| Crystal | Symmetry | Theory | ε2 at 1 eV excluding the intraband (Drude) term |
|---|---|---|---|
| Sc2RhGa2 | P4/mbm | ML-r²SCAN | 27 |
| Sr2SbPt4Sn3 | P-4m2 | ML-r²SCAN | 35 |
| Mg3AgCu2 | P4/mmm | ML-r²SCAN | 13 |
| Te2CaLa | P4mm | ML-r²SCAN | 3.5 |
| Mg3Zn8In8Ir9 | C2/m | ML-r²SCAN | 31 |
| AuFe8Sn2 | C2/m | ML-r²SCAN | 33 |
| PdSiAsP2 | F222 | ML-r²SCAN | 12 |
| La2AlSb4 | P-4m2 | ML-r2SCAN+rVV10 | 13 |
| Os3RuO8 | Pm | ML-r²SCAN | 28 |
| Ta6PtGe | Pm-3 | ML-r²SCAN | 38 |
| MgPdSn6 | Amm2 | ML-r²SCAN | 73 |
| TiRhPd2 | P4/mmm | ML-r²SCAN | 27 |
| Sc4InGeC2 | P-6m2 | ML-r²SCAN | 18 |
| Fe2NbRh | Cmmm | ML-r²SCAN | 40 |
| LaMgPtGa2 | Imm2 | ML-r²SCAN | 33 |
| Sr3Cu4Ga2 | C2/m | ML-r²SCAN | 33 |
| Ca2Al5 | C2/m | ML-r²SCAN | 36 |
| SrPdAuSi2 | I-4m2 | ML-r²SCAN | 21 |
| Y2ScMn2Bi4Sb3 | Cm | ML-r2SCAN+rVV10 | 23 |
| Li5Zn12Mo2Pt | Cm | ML-r²SCAN | 42 |
| Ce7Ca | Fm-3m | ML-r²SCAN | 70 |
| Mn6CrNi | Cmmm | ML-r²SCAN | 26 |
| SrYAl2 | P4/mmm | ML-r²SCAN | 14 |
| Ce4Y4ZnSe4S3 | Pmc21 | ML-r²SCAN | 23 |
| FePt5Zn | P4/mmm | ML-r²SCAN | 48 |
| Ca2AuIn2 | C2/c | ML-r²SCAN | 37 |
| LiGaPd6Pt | P4/mmm | ML-r²SCAN | 46 |
| Nb4Sn2AuN | P-3m1 | ML-r²SCAN | 41 |
| SrAuPd | Cmcm | ML-r²SCAN | 21 |
| Co2NiGe | I4/mmm | ML-r²SCAN | 26 |
| Hf4Mn3Al | I-4m2 | ML-r²SCAN | 43 |
| MgIrO3 | Pnma | ML-r²SCAN | 5.0 |